Estimated by a model fitted to DFT

- bixbyite In2O3 [Ia-3], Ca on In's site next to F on O's site: ML-predicted DFT-HSE06 pair binding energy (Fermi level in the middle of the gap, positive if bound) 0.73 eV
- cubic Y2O3 [Ia-3], Zr on Y's site next to interstitial Be: ML-DFT-HSE06 pair binding energy ((Zr_Y–Be_i)^3+ formed from Zr_Y^+ + Be_i^2+, positive if bound) -0.31 eV
- β-Ga2O3, Ag_Ga-Si_O complex: ML-predicted DFT-HSE06 pair binding energy ((Ag_Ga–Si_O)^0 formed from Ag_Ga^2- + Si_O^2+, positive if bound) 2.65 eV
- alpha-quartz SiO2, Zn_Si-Na_i complex: surrogate DFT-HSE06 pair binding energy ((Zn_Si–Na_i)^- formed from Zn_Si^2- + Na_i^+, positive if bound) 2.64 eV